A fitted model's guesses for possibly hypothetical materials.

compound  space group  case  theory  remark  result
orthorhombic Ca3Sc2PdO8  No. 38  -  ML-DFT-HSE06  -  total (electronic + ionic) dielectric constant 15.8
hexagonal Y2ScZr3N6 (20-21) surface  No. 187  -  ML-DFT-r2SCAN  -  WF 2.91 eV
In0.375Ga0.625As0.875Sb0.125/InAlAs (In fraction 0.75) heterojunction, strained to InAs (001)  -  -  ML-HSE06 + spin-orbit coupling  this method failed a lab check  valence band offset of the first layer with respect to the second layer 0.35 eV
Pt(001) on a CuAlO2(01−12) (delafossite type) substrate  -  -  ML-r2SCAN+rVV10 with HSE06 band edges  -  Schottky barrier Φn 2.23 eV
rhombohedral Li4W3O8  No. 160  -  ML-DFT-r2SCAN  -  total (electronic + ionic) dielectric constant 14.5
tetragonal MnAgAu2  No. 119  -  ML-DFT-r2SCAN  -  predicted Eg 0.00 eV
trigonal BaMgS2 (2-1-14) surface  No. 157  from the bulk band edges  ML-r2SCAN+rVV10  -  E_vac − E_VBM 4.85 eV
tetragonal Ca5Si4Sb3Ir7 (321) surface  No. 98  -  ML-DFT-r2SCAN  -  WF 3.83 eV
GaP/In0.25Ga0.75As0.25P0.75 heterojunction, strained to GaAs (001)  -  -  ML-HSE06 + spin-orbit coupling  this method failed a lab check  conduction band offset of the second layer with respect to the first layer 0.17 eV
CuZn(110) on a ZrC(110) (rock salt type) substrate  -  -  ML-r2SCAN+rVV10  this method failed a lab check  interfacial work of separation 3.31 J/m^2
orthorhombic MnRhIrPt (010) surface  No. 47  -  ML-DFT-r2SCAN  -  WF 4.84 eV
Li2NiEu(VO4)2  P21/m  (10-2) surface  ML-r2SCAN+U  -  E_vac − E_VBM 3.70 eV
Ag2MgGeS4  Pmn21  (010) surface, from the bulk band edges  ML-DFT-HSE06  -  E_vac − E_VBM 6.18 eV
RbClO4  P6222  -  ML-r2SCAN+rVV10  -  formation energy per atom -0.74 eV per atom
trigonal CsGa(SeO4)2  No. 164  -  ML-DFT-r2SCAN  -  electron effective mass m* 0.55 m0
Ta3Sc on amorphous SiO2  -  -  ML-DFT-r2SCAN  a learned potential made the glass  work of separation W_sep without relaxation 3.25 J/m^2
rhombohedral La4Sc4Al3  No. 148  -  ML-r2SCAN+rVV10  -  formation energy per atom -0.22 eV per atom
rhombohedral LaCl3  No. 167  -  ML-r2SCAN, averaged at 300 K, over all directions  -  mean hole effective mass mh* 2.95 m0
non-crystalline Se-Te-Ga-Si (30 at.% Te, 13 at.% Ga and 13 at.% Si, balance Se)  -  -  ML-r2SCAN+D3  a learned potential made the glass  ΔE_form -0.26 eV per atom
Ti(0001) on a Bi2O3(−101) (bismite type) substrate  -  -  ML-r2SCAN+rVV10 with HSE06 band edges  -  Schottky barrier Φn 1.18 eV
orthorhombic BaMg2Se3  No. 63  Se(Ba)  ML-r2SCAN+rVV10 with HSE06 band edges  further charges may be stable  (0/-1) acceptor level above the valence band 1.40 eV
CoAl on diamond(111)  -  -  ML-r2SCAN with HSE06 band edges  this method failed a lab check  Schottky barrier Φn 4.26 eV
tetragonal Ca6In9PdPt2  No. 139  -  ML-DFT-r2SCAN  -  formation energy per atom -0.69 eV per atom
cubic SrCu3O4 (211) surface  No. 223  -  ML-r2SCAN+U+rVV10  -  E_vac − E_VBM 4.97 eV